Compound, Space group, System, Method, Remark, Result
YAuAl4Si2, R-3m, -, ML-r2SCAN meta-GGA, -, lateral contraction ratio ν 0.25
CoHfW2S6, Pmmn, -, ML-r²SCAN+rVV10, -, net spin moment 0.00 μB/atom
AgSbS2, Pnma, -, ML-r²SCAN+rVV10, -, elastic modulus 37 GPa
Mg2Pd5Zn, Pa-3, -, ML-r2SCAN meta-GGA, -, C_abs/V of a small sphere in water (400–700 nm) 19 μm²/μm³
P63/mcm Sc5Si3(10-10) on R-3m Sr2NBr(10-14), -, -, ML-r²SCAN+rVV10, -, interface dipole Δ 1.8 eV
Tl2Ga2Se7, C2/c, -, ML-r2SCAN meta-GGA, -, r²SCAN bandgap excluding SOC 1.3 eV
Y3RhPt2, Cmmm, -, ML-r2SCAN meta-GGA, -, spectral extent of optical hyperbolicity 0.00 eV
Y3BiO6, R-3, "V_{Y}, in the growth environment that most promotes this defect", ML-r²SCAN with HSE06 band edges, further charges may be stable, defect formation energy at the valence band maximum (q = 0) 3.4 eV